ML-r²SCAN gives the (10-17) face of Ba2Na5 [No. 166] a surface energy per unit area of 0.3 J/m².
ML-r2SCAN+rVV10 gives the (0 0 1) face of ZnInAcSe4 [No. 74] a surface energy per unit area of 0.5 J/m².
ML-r2SCAN+rVV10 predicts that a-(SiO2)0.416(ZrO2)0.315(Al2O3)0.124(BaO)0.146 (remark: a learned potential made the glass) has an elastic modulus of 82 GPa.
ML-r2SCAN with HSE06 band edges predicts that W on Sb's site in ScNiSb [F-43m] (remark: further charges may be stable) has a trap level E_t − E_v (+1/0) of 0.1 eV.
ML-r2SCAN+rVV10 with HSE06 band edges predicts that an As_S center in ScAgP2S6 [No. 163] (in the growth regime where the defect forms most readily) (remark: further charges may be stable) has a formation energy (E_F = E_g/2) of 1.3 eV.
ML-HSE06 with spin–orbit coupling predicts that the Al0.1875Ga0.8125As0.375P0.625/AlAs heterojunction, pseudomorphic on GaAs0.5P0.5(110) (remark: this method failed a lab check) has a conduction band offset (second layer relative to the first layer) of -0.4 eV.
ML-r²SCAN gives YZrCo [P21/m] a plasma frequency of 2.3 eV.
ML-r2SCAN+rVV10 with HSE06 band edges gives YMg(110) on top of PbS(100) (remark: this method failed a lab check) a Schottky barrier to the conduction band of 0.0 eV.
ML-r²SCAN predicts that the YSe/AlGaN2(0001) contact has an interfacial energy of 0.5 J/m².
ML-r²SCAN predicts that Na2TlInS4 [P2/m] has an average linear thermal expansivity at room temperature of 22 ppm/°C.
ML-r²SCAN predicts that MoHg12Ga3Zr20 [No. 5] has a plasma frequency of 1.8 eV.
ML-r2SCAN+rVV10 predicts that P42/mnm ZnF2(110) on R-3 BaSnF6(01-12) (remark: this method failed a lab check) has a work of separation of 0.8 J/m².